Estimates, from a fitted model

# ML-estimated Youngs modulus [GPa]; ML-estimated volume per atom [Å³]; ML-estimated shear modulus [GPa]
Zr2Os12P7 = 321, 13.92, 125
Ti4HfC4P = 385, 11.66, 159
Pr2Cu3Ge6 (Cmcm) = 129, 18.38, 51
Cr0.03V0.97 = 104, 13.74, 44.3
Al0.2CSn0.8Ti2 = 233, 14.56, 97
Sc3V2 = 73, 20.2, 28.3
Al5Ni4Pd = 178, 12.47, 67
V8O7 = 236, 9.52, 96